| formula | space group | method | ρλ product along the best axis [×10⁻¹⁶ Ω m²] |
|---|---|---|---|
| Ca2PdCu3Mn4 | P-4m2, tetragonal | ML-DFT (r2SCAN) | 17 |
| MgPd4Zn2Sn | P4/mmm, tetragonal | ML-DFT (r2SCAN) | 9 |
| Sc2MoIr5B2 | P4/mbm, tetragonal | ML-DFT (r2SCAN) | 6.4 |
| Pd3InSb2 | Cmcm | ML-DFT (r2SCAN) | 12 |
| Ca3Cu2Sn2Te4 | P-3m1, trigonal | ML-r2SCAN+rVV10 | 288 |
| La2Cu5Ge2Sb6 | Pmma, orthorhombic | ML-r2SCAN+rVV10 | 18 |
| ZrTi3Ru4 | Pmmm, orthorhombic | ML-DFT (r2SCAN) | 17 |
| Mg8Fe3AgTe4 | R-3m, rhombohedral | ML-r2SCAN+rVV10 | 52 |